# Output of a DFT surrogate for real and hypothetical materials (not calculations)

With ML-DFT (r2SCAN), we obtain for Ti4SiC2S (space group P-6m2) a formation energy per atom of -1.13 eV atom⁻¹.